Neural-network predictions (not first-principles results)

[ML-r2SCAN] Li4Sr3Sn2N6 in C2/m, No. 12: electron polaron binding energy = 64 meV
[ML-r2SCAN] ScCuP in Pnma, No. 62: universal elastic anisotropy (A_U) = 0.175
[ML-r2SCAN+rVV10 shifted to the HSE06 gap] Na6SnI8 in Fm-3m, No. 225: Abbe number V_d = 13.5
[ML-r2SCAN+rVV10] BaPo in R-3m, No. 166: crystal density = 6.33 g/cm3